ML-r2SCAN predicts that AuSbF6 (space group P-1, triclinic) has an estimated band-gap energy of 1.61 eV.